Approximate values from a learned model for real and hypothetical materials.

Q: What does ML-r²SCAN and r²SCAN+rVV10 give for KCaPbCl5 [P-4m2]?
A: The ε(0) is 10.6.

Task: estimate the ML-r²SCAN+U and HSE06 result for P3O7 [C2/c].
Answer: ε(0) 5.69

Task: estimate the ML-r²SCAN and r²SCAN+rVV10 result for strontium dibromide (SrBr2) [C2].
Answer: ε(0) 6.6

Task: estimate the ML-r²SCAN and r²SCAN+rVV10 result for digallium trisulfide (Ga2S3) [Imm2].
Answer: ε(0) 9.0

Q: What does ML-HSE06 hybrid DFT give for K3Mn4OBr2Cl4F7 [P1]?
A: The ε(0) is 7.8.

Q: What does ML-HSE06 hybrid DFT give for AlInW2N6 [R3c]?
A: The ε(0) is 32.7.

Q: What does ML-r²SCAN+U give for Sr2RhPO6 [I4/m]?
A: The ε(0) is 17.5.

Q: What does ML-r²SCAN and r²SCAN+rVV10 give for Cs5InTe4 [I-42m]?
A: The ε(0) is 7.3.

Q: What does ML-r²SCAN+rVV10 and HSE06 give for K(BF4)Xe2 [R32]?
A: The ε(0) is 4.32.

Task: estimate the ML-r2SCAN meta-GGA result for CdS2O5 [Pbca].
Answer: ε(0) 7.0

Q: What does ML-r2SCAN meta-GGA give for Zn8I2O15 [Pa-3]?
A: The ε(0) is 14.8.

Q: What does ML-r²SCAN, with HSE06's ε∞ give for Yb3P6O6N8 [P-3]?
A: The ε(0) is 12.9.

Q: What does ML-r²SCAN and r²SCAN+rVV10 give for ZrSc2Te5Se3 [C2/m]?
A: The ε(0) is 27.5.

Q: What does ML-r²SCAN+rVV10 give for Hg4CdAs2I4 [P21]?
A: The ε(0) is 13.7.

Q: What does ML-r²SCAN and r²SCAN+rVV10 give for TeSe3O [P1]?
A: The ε(0) is 19.7.

Task: estimate the ML-r2SCAN meta-GGA result for Y3GaO6 [R-3].
Answer: ε(0) 12.9

Task: estimate the ML-PBE0 result for Cs2Rb4Hf3O9 [P4mm].
Answer: ε(0) 11.0

Task: estimate the ML-r²SCAN and r²SCAN+rVV10 result for dipotassium tetrabromozincate (K2ZnBr4) [P21/m].
Answer: ε(0) 6.8

Task: estimate the ML-r²SCANh result for Na3PO4 [R3m].
Answer: ε(0) 5.57

Task: estimate the ML-r²SCAN and r²SCAN+rVV10 result for K6OCl4 [R-3c].
Answer: ε(0) 5.69

Q: What does ML-HSE06 hybrid DFT give for NaHgTiNbO6 [Pc]?
A: The ε(0) is 117.

Q: What does ML-HSE06 hybrid DFT give for LuHfNbO6 [Pc]?
A: The ε(0) is 24.8.

Task: estimate the ML-r2SCAN meta-GGA result for Nb2Ag6Pt3S11 [Pca21].
Answer: ε(0) 11.0

Q: What does ML-r²SCAN+U and HSE06 give for CuMoO3F2 [P21/m]?
A: The ε(0) is 13.4.

Task: estimate the ML-r²SCANh result for C7H9NO6S [P-1].
Answer: ε(0) 4.28

Q: What does ML-HSE06 hybrid DFT give for Li2Sn2O5 [Ccc2]?
A: The ε(0) is 10.1.

Task: estimate the ML-r2SCAN meta-GGA result for K5InS4 [P21/m].
Answer: ε(0) 7.6

Task: estimate the ML-r²SCAN and r²SCAN+rVV10 result for SiOSe [P21/c].
Answer: ε(0) 5.14

Task: estimate the ML-r²SCAN+U and HSE06 result for perovskite InCrO3.
Answer: ε(0) 23.8

Task: estimate the ML-r²SCAN+U and HSE06 result for MnOF3 [P212121].
Answer: ε(0) 6.6

Q: What does ML-r²SCAN and r²SCAN+rVV10 give for Ba4In2Se5 [R-3m]?
A: The ε(0) is 15.6.

Q: What does ML-r2SCAN meta-GGA give for Ag3Mg(CO3)2Cl [Fd-3]?
A: The ε(0) is 9.0.